Output of a DFT surrogate for known or invented materials (not calculations).

[ML-DFT-HSE06] amorphous Si67La33 oxynitride with 17% N (remark: a learned potential made the glass): estimated electronic gap counting tail states = 4.7 eV
[ML-DFT-HSE06] a-Ge0.23Si0.23Se0.54 (remark: a learned potential made the glass): estimated bandgap energy with band tails omitted = 2.2 eV
[ML-DFT-r2SCAN] a-Si0.57Sr0.32Y0.11O1.625 (remark: a learned potential made the glass): estimated electronic gap counting tail states = 4.4 eV
[ML-DFT-HSE06] a-Ge0.34As0.31Sb0.11Te0.24 (remark: a learned potential made the glass): estimated bandgap energy with band tails omitted = 1.3 eV